# Predictions of a model fitted to DFT for possibly hypothetical materials

ML-r2SCAN meta-GGA predicts that InPO4 (I41md) has a shear modulus of 75 GPa.
ML-r2SCAN+U gives ZnCuMo2O8 (I4) a shear modulus of 26.1 GPa.